This document contains no calculations or measurements, only machine-learned estimates of what each named method would give. Some random noise has been added.

Going by surrogate r²SCAN+rVV10, the relaxed work of separation for Nb(110) on polar orthorhombic hafnia-structured HfO2(210) with chlorine at an areal density of 12.3 nm^-2 trapped beneath the film (remark: this method failed a lab check: a work of adhesion's change between two substrates) should be 1.11 J m⁻².
We report the surrogate r²SCAN relaxed adhesion energy (work per area to split the interface, minimized over which surface keeps the impurity) for an overlayer of Sn(100) on PtSi(210) with nitrogen at a dose of 3.7e14 cm^-2 at the buried interface (remark: not checked against measurements) as about 1.14 J m⁻².
If surrogate r²SCAN is used for an extra gold atom between lattice sites located at the SiGe(110)/K boundary (remark: an idealized interface), the resulting best-site segregation energy is -2.98 eV.
Result for TiSi on SiGe(001) with interstitial boron at the interface (remark: an idealized interface), surrogate r²SCAN level, interfacial dopant segregation energy: -4.2 eV.
The binding energy (positive if they attract) (between neutral defects) obtained with surrogate HSE06 for the Fe_Be–F_O complex in bromellite (BeO) is 1.2 eV.
Note on Al(001) deposited over 6.6 atoms/nm² of boron on HfSi2(111) (remark: this method has passed no lab check, and failed one on pairs that react): work of separation after relaxation with surrogate r²SCAN+rVV10 is 2.16 J m⁻².
Property: interface segregation energy (lowest-energy interface site minus semiconductor bulk site); system: fluorine at an interstitial site where ZrGe (FeB type) meets Ge(110) (remark: an idealized interface); surrogate r²SCAN value: -1.88 eV.
Q: What is the surrogate r²SCAN film-substrate work of separation (including relaxation, with the impurity remaining on the surface where it is more stable) for Cu(001) deposited over a sheet density of 3.8e14 hydrogen atoms per cm² on Pd2Si(11-21) (remark: not checked against measurements)? A: about 2.13 J m⁻².
The bulk-to-interface segregation energy obtained with surrogate r²SCAN for the Hf5Ge3/Si(110) heterointerface hosting substitutional gallium on the Si site (remark: an idealized interface) is -1.0 eV.
We consider a hafnium-on-germanium substitution adjacent to a strontium-on-silicon substitution in zinc-blende SiGe (F4̄3m, No. 216, an ordered alloy), for which the surrogate HSE06 E_bind for neutral defects (positive = bound) is 2.6 eV.
System: the (Ta_{i} + H_{Se}) complex in zincblende zinc(II) selenide; functional: surrogate HSE06; E_bind for neutral pair from neutral constituents (energy released on pairing): about 2.57 eV.
Q: What is the surrogate r²SCAN best-site segregation energy for an extra zinc atom between lattice sites at the interface of Si(001) with an overlayer of PtSn2 (remark: an idealized interface)? A: -2.3 eV.
The table lists the surrogate HSE06 Eb (> 0 is attractive) for neutral pair from neutral constituents for N on O's site next to Si on O's site in monoclinic HfO2 (P21/c) as 0.7 eV.
